* V-doped hcp-Co at 600 K: ML-r²SCAN free energy of segregation to grain boundaries -0.16 eV
* crystalline Ta on amorphous HfSiO4 with 4.5 O/nm² between them: ML-r²SCAN (remark: a learned potential made the glass) unrelaxed work of separation 1.71 J/m²
* In₂SbTe₅ [P1], (012) slab: ML-r2SCAN+rVV10 surface energy 0.30 J/m2
* LiY(PO₄)F [C2/m]: ML-r²SCAN electronic permittivity 2.80
* CrGeO₃ [P3̄1m]: ML-r2SCANh electronic permittivity 4.08
* InₓGa₁₋ₓSb (x = 0.3125)/In₀.₁₂₅Ga₀.₈₇₅As₀.₂₅Sb₀.₇₅ interface (substrate: In₀.₂₅Al₀.₇₅Sb(001)): ML-HSE06 with spin–orbit coupling (remark: this method failed a lab check) electron barrier from the first layer into the second -0.21 eV
* strontium hafnium oxide (Sr₆HfO₈) [Fm3̄m]: ML-r²SCAN (remark: without LO-TO splitting) highest zone-center phonon 562 cm-1
* Sr-Ir-Au compound Sr₆IrAu [C2/m], (010) slab: ML-r²SCAN adsorption energy of H by r2SCAN -0.69 eV
* Cu [Fm-3m], dilute Co solute: ML-r²SCAN heat of solution from its element 0.53 eV
* cesium thallium chloride (CsTlCl₄) [C2/c]: ML-r2SCAN and r2SCAN+rVV10 static dielectric constant 6.8
* monolayer SnS on 1T-TaS2: ML-r2SCAN+rVV10 with HSE06 band edges (remark: this method failed a lab check) electron barrier 1.80 eV
* Mg₄Ni₄GePt₇O₂₄ [P4₂nm]: ML-r²SCAN shear modulus 79 GPa